Machine-learning estimates, not calculations

Task: estimate the ML-r2SCAN+rVV10 result for TiC(100) with a TaP(001) overlayer.
Answer: interfacial work of separation 3.6 J/m^2

Q: What does ML-r2SCAN+rVV10 give for BiInO3(010) with a Nb5Se4(100) overlayer (remark: this method failed a lab check: work of separation)?
A: The interfacial work of separation is 0.9 J/m^2.

Task: estimate the ML-r2SCAN+rVV10 result for GaP(100) with a TiSi(110) overlayer (remark: this method failed a lab check: work of separation).
Answer: interfacial work of separation 2 J/m^2

Q: What does ML-r2SCAN+rVV10 give for In(101) on TiSi2(010) (C49 structure) (remark: this method has passed no lab check, and failed one on pairs that react)?
A: The interfacial work of separation is 1.6 J/m^2.

Q: What does ML-r2SCAN+rVV10 give for PtGe2(110) with a Ta(110) overlayer?
A: The interfacial work of separation is 3.3 J/m^2.

Task: estimate the ML-r2SCAN+rVV10 result for Rh2O3(100) with a WO3(001) overlayer.
Answer: interfacial work of separation 1.1 J/m^2

Q: What does ML-r2SCAN+rVV10 give for ZrS3(001) with a MgB2(10-11) overlayer (remark: this method failed a lab check: work of separation)?
A: The interfacial work of separation is 1 J/m^2.

Q: What does ML-r2SCAN+rVV10 give for Pnma TiSi(110) on R-3c InF3(10-14) (remark: this method failed a lab check: work of separation)?
A: The interfacial work of separation is 1.9 J/m^2.

Q: What does ML-r2SCAN+rVV10 give for SrTiO3(110) with a NiAl(110) overlayer (remark: this method failed a lab check: work of separation)?
A: The interfacial work of separation is 1.3 J/m^2.

Q: What does ML-r2SCAN+rVV10 give for NiGe(001) with a Pd(111) overlayer?
A: The interfacial work of separation is 3.5 J/m^2.

Q: What does ML-r2SCAN+rVV10 give for Ca2SnO4(010) with a TlF3(010) overlayer?
A: The interfacial work of separation is 1.6 J/m^2.

Task: estimate the ML-r2SCAN+rVV10 result for Im-3m Ta(111) on Pnma CaZrO3(010) (remark: this method failed a lab check: work of separation).
Answer: interfacial work of separation 2.5 J/m^2

Task: estimate the ML-r2SCAN+rVV10 result for TaSb2(10-1) with an Al(110) overlayer.
Answer: interfacial work of separation 1.2 J/m^2

Q: What does ML-r2SCAN+rVV10 give for B6P(0001) with a HfMo2(111) overlayer (remark: this method failed a lab check: work of separation)?
A: The interfacial work of separation is 5 J/m^2.

Task: estimate the ML-r2SCAN+rVV10 result for GaS(0001) with a Ti2N(110) overlayer (remark: this method failed a lab check: work of separation).
Answer: interfacial work of separation 2.5 J/m^2

Q: What does ML-r2SCAN+rVV10 give for R-3c LaCuO3(11-20) on Pnma NdRhO3(100) (remark: this method failed a lab check: work of separation)?
A: The interfacial work of separation is 3.3 J/m^2.

Task: estimate the ML-r2SCAN+rVV10 result for the Au(111)/BiOCl(001) interface (remark: this method failed a lab check: a work of adhesion's change between two substrates).
Answer: interfacial work of separation 0.4 J/m^2

Task: estimate the ML-r2SCAN+rVV10 result for PtF4(010) with an AgScO2(0001) overlayer.
Answer: interfacial work of separation 1.3 J/m^2

Task: estimate the ML-r2SCAN+rVV10 result for TiAl(101) on PtSi(111) (MnP structure) (remark: this method has passed no lab check, and failed one on pairs that react).
Answer: interfacial work of separation 3.2 J/m^2

Task: estimate the ML-r2SCAN+rVV10 result for Sr(001) on Ta2O5(110) (B-type pentoxide structure) (remark: this method failed a lab check: a work of adhesion's change between two substrates).
Answer: interfacial work of separation 1.8 J/m^2

Q: What does ML-r2SCAN+rVV10 give for t-ZrO2(100) with a ScS(100) overlayer (remark: this method failed a lab check: work of separation)?
A: The interfacial work of separation is 1.2 J/m^2.

Q: What does ML-r2SCAN+rVV10 give for ZnO(10-10) with a Rh(100) overlayer (remark: this method failed a lab check: work of separation)?
A: The interfacial work of separation is 2.2 J/m^2.

Q: What does ML-r2SCAN+rVV10 give for Mg2NF(100) with an As2Te3(100) overlayer?
A: The interfacial work of separation is 0.4 J/m^2.

Q: What does ML-r2SCAN+rVV10 give for NdGa2(0001) with a Ti5Si3(0001) overlayer?
A: The interfacial work of separation is 3.3 J/m^2.

Task: estimate the ML-r2SCAN+rVV10 result for Pm-3m ThTe(100) on R-3m RbErS2(10-11) (remark: this method failed a lab check: work of separation).
Answer: interfacial work of separation 1.3 J/m^2

Task: estimate the ML-r2SCAN+rVV10 result for Ca2SnO4(010) with a SrTe(100) overlayer.
Answer: interfacial work of separation 0.9 J/m^2

Q: What does ML-r2SCAN+rVV10 give for P63/mmc Pt2B(10-10) on P63mc MoN(11-20)?
A: The interfacial work of separation is 3.8 J/m^2.

Task: estimate the ML-r2SCAN+rVV10 result for YbIn(110) with a β-Co(100) overlayer.
Answer: interfacial work of separation 2.6 J/m^2

Q: What does ML-r2SCAN+rVV10 give for Ni3S2(10-11) with a Hf2Ge(101) overlayer?
A: The interfacial work of separation is 2.8 J/m^2.

Task: estimate the ML-r2SCAN+rVV10 result for Fm-3m Ca(100) on Pm-3m BaSnO3(100) (remark: this method failed a lab check: work of separation).
Answer: interfacial work of separation 3.4 J/m^2

Q: What does ML-r2SCAN+rVV10 give for Cmmm Nb5B6(010) on P42/nmc ZrO2(001) (remark: this method failed a lab check: work of separation)?
A: The interfacial work of separation is 2.6 J/m^2.

Task: estimate the ML-r2SCAN+rVV10 result for TaIr3(100) with a SrMg(100) overlayer.
Answer: interfacial work of separation 3.6 J/m^2